Every entry in this file is a machine-learned estimate of what the listed functional would return, not a calculated or measured result. Some random noise has been added.

The estimated HSE number for the binding energy (positive if they attract) (between neutral defects) of a complex of a missing Si atom and As incorporated on the N sublattice in sinoite (Si2N2O) is about 7.2 eV.
The estimated HSE pair binding energy for neutral defects (isolated defects minus complex) for Alᵢ–Coᵢ in gallium antimonide (GaSb) is 2.0 eV.
Modelling Pt at an interstitial site paired with substitutional Ti on the Ca site (Pt(i)–Ti(Ca)) in CaF2 (Fm-3m, no. 225) with estimated HSE, one finds that the Eb (neutral pair from neutral constituents, positive if bound) is 2.83 eV.
Estimated HSE binding energy Eb for neutral defects (> 0 is attractive) for a Ta_{Ga}-H_{N} pair in gallium nitride: 0.9 eV.
Property: binding energy (positive if bound) for neutral pair from neutral constituents; system: H on O's site next to Zr on Ti's site in anatase TiO2 (I41/amd); estimated HSE value: about -0.03 eV.
The binding energy (positive if they attract) (between neutral defects) for a vacancy of Ti next to Si on Ti's site in rutile TiO2 (P42/mnm), according to estimated HSE, is 0.6 eV.
Within estimated HSE, the binding energy for neutral defects (energy cost of separating the pair) for a defect pair of Mn in an interstitial position and Li substituting for In in CuAu-type In0.5Ga0.5As (long-range-ordered alloy) comes to about 2.68 eV.
